1. monoclinic GaBiSeS2 (P2_1/m): ML-r2SCAN+rVV10 shifted to the HSE06 gap optical anisotropy Δn in the long-wavelength limit 0.3
2. tetragonal BeSiSb2 (I-42d): ML-r2SCAN+rVV10 shifted to the HSE06 gap optical anisotropy Δn in the long-wavelength limit 0.03
3. trigonal Mn2Fe3LiO9 (P-3m1): ML-r2SCAN+U shifted to the HSE06 gap optical anisotropy Δn in the long-wavelength limit 0.04
4. monoclinic Dy10H21Br2N3 (P2_1): ML-r2SCAN+rVV10 shifted to the HSE06 gap optical anisotropy Δn in the long-wavelength limit 0.06
5. GeAl2Cl8 (I41/acd): ML-r2SCAN+rVV10 shifted to the HSE06 gap optical anisotropy Δn in the long-wavelength limit 0.015
6. tetragonal CuK2Cl4 (P4/mmm): ML-r2SCAN+rVV10 shifted to the HSE06 gap optical anisotropy Δn in the long-wavelength limit 0.15
7. tetragonal PbGe3O8 (I-42m): ML-r2SCAN shifted to the HSE06 gap optical anisotropy Δn in the long-wavelength limit 0.05
8. orthorhombic CuCeSrSe2S (Cmcm): ML-r2SCAN+rVV10 shifted to the HSE06 gap optical anisotropy Δn in the long-wavelength limit 0.06
9. orthorhombic Sn5Mn3Zr2O15 (Pnma): ML-r2SCAN+U shifted to the HSE06 gap optical anisotropy Δn in the long-wavelength limit 0.05
10. triclinic Ti5Na8O14 (P-1): ML-r2SCAN shifted to the HSE06 gap optical anisotropy Δn in the long-wavelength limit 0.10
11. orthorhombic BiCa4NSe (Cmcm): ML-r2SCAN+rVV10 shifted to the HSE06 gap optical anisotropy Δn in the long-wavelength limit 0.09
12. tetragonal ZnTl2SiS4 (I-42m): ML-r2SCAN+rVV10 shifted to the HSE06 gap optical anisotropy Δn in the long-wavelength limit 0.14
13. orthorhombic Mg5Lu3NaGeO12 (Fdd2): ML-r2SCAN shifted to the HSE06 gap optical anisotropy Δn in the long-wavelength limit 0.009
14. tetragonal WRb3F7 (P4/mbm): ML-r2SCAN+U shifted to the HSE06 gap optical anisotropy Δn in the long-wavelength limit 0.008
15. tetragonal Ga2Se2S (I4_1md): ML-r2SCAN+rVV10 shifted to the HSE06 gap optical anisotropy Δn in the long-wavelength limit 0.020
16. rhombohedral Pb5In3K2I10 (R3m): ML-r2SCAN+rVV10 shifted to the HSE06 gap optical anisotropy Δn in the long-wavelength limit 0.04
17. orthorhombic MnSiO3 (Pbca): ML-r2SCAN+U shifted to the HSE06 gap optical anisotropy Δn in the long-wavelength limit 0.010
18. triclinic Mo2Tl3NaO8 (P1): ML-r2SCAN shifted to the HSE06 gap optical anisotropy Δn in the long-wavelength limit 0.04
19. C24H24Bi2Te6 (P-1): ML-r2SCAN+rVV10 shifted to the HSE06 gap optical anisotropy Δn in the long-wavelength limit 0.5
20. monoclinic La2Si2O7 (P2_1/c): ML-r2SCAN shifted to the HSE06 gap optical anisotropy Δn in the long-wavelength limit 0.03
21. hexagonal ordered Ba0.5Ca0.5Te (P6_3/mmc): ML-r2SCAN shifted to the HSE06 gap optical anisotropy Δn in the long-wavelength limit 0.04
22. As2Sn3Se6 (R-3m): ML-r2SCAN+rVV10 shifted to the HSE06 gap optical anisotropy Δn in the long-wavelength limit 0.5
23. trigonal Cd2MgTe3 (P3m1): ML-r2SCAN shifted to the HSE06 gap optical anisotropy Δn in the long-wavelength limit 0.009
24. tetragonal LiKS (P4/nmm): ML-r2SCAN+rVV10 shifted to the HSE06 gap optical anisotropy Δn in the long-wavelength limit 0.015
25. triclinic Mo2KSbO8 (P-1): ML-r2SCAN shifted to the HSE06 gap + SOC optical anisotropy Δn in the long-wavelength limit 0.13
26. orthorhombic BeSiO3 (Ibam): ML-r2SCAN shifted to the HSE06 gap optical anisotropy Δn in the long-wavelength limit 0.010
27. triclinic Mg3Ca4Ba2N6 (P-1): ML-r2SCAN shifted to the HSE06 gap optical anisotropy Δn in the long-wavelength limit 0.08
28. SbCrS3 (P21/m): ML-r2SCAN+rVV10 shifted to the HSE06 gap optical anisotropy Δn in the long-wavelength limit 0.5
29. K2HfBr6 (R-3): ML-r2SCAN+rVV10 shifted to the HSE06 gap optical anisotropy Δn in the long-wavelength limit 0.009
30. triclinic C6H6N4O4 (P-1): ML-r2SCAN+rVV10 shifted to the HSE06 gap optical anisotropy Δn in the long-wavelength limit 0.7
31. monoclinic HfIn2F6 (C2/m): ML-r2SCAN+rVV10 shifted to the HSE06 gap optical anisotropy Δn in the long-wavelength limit 0.27
32. tetragonal Mn4Ho8Sr5O21 (I4/m): ML-r2SCAN+U shifted to the HSE06 gap optical anisotropy Δn in the long-wavelength limit 0.019